Estimates, from a fitted model

Columns: ML-estimated elastic constant C11 [gigapascals]; ML-estimated average volume per atom [Å³]; ML-estimated incompressibility [gigapascals]
Cr3.9Pt0.1 = 341, 12.1, 161
Mo3Sn7 = 174, 21, 108
Ag0.98Al0.02 (Fm-3m) = 123, 17.0, 105
Rb2AgBiCl6 = 43.1, 30, 26.8
RhCr2 = 299, 12.8, 209
LiSmF4 = 113, 12.4, 77
Br6K2S = 22.7, 31, 16.4
Mo3Sb4.9Te2.1 = 176, 23, 106
Li13SnSi4 (P-3m1) = 76, 16.1, 31.9
GeH2 = 18.1, 14.3, 10.3
RbZn3Br7 = 27.3, 31, 14.0
KF0.2Br0.8 = 38.1, 32, 17.6
Ti0.88Ni1.12 = 199, 13.3, 158
Ho2Zr2O7 = 316, 13.1, 169
TiB0.394Si1.576 = 315, 13.3, 156
WN0.8836O0.0564 = 617, 10.7, 374
NdS4As = 73, 24, 42.0
CsZnBr3 = 21.7, 35, 12.1
La3Yb2P5 = 151, 25, 88
Ag0.9Ge0.1 (P63/mmc) = 132, 17.0, 97
EuRh4Sb12 (Im-3) = 163, 24, 93
Al1.44Ni2.56 = 221, 11.7, 169
Y2Ni4Ge2Fe = 184, 15.5, 124
Pd3.8Tl0.2Cu = 202, 14.5, 169
FeSb4 = 154, 23, 79
MgAl = 80, 19.6, 52
SmCl0.1Br2.9 = 52, 29, 28.6
Pd4Sn3P = 168, 17.9, 120
Mn3Al2(GeO4)3 = 286, 10.4, 172
Zr5Cr4O22 = 147, 14.8, 59
Au2Ni3 = 235, 13.3, 175
Li0.06Na0.94NO3 = 53, 12.4, 24.9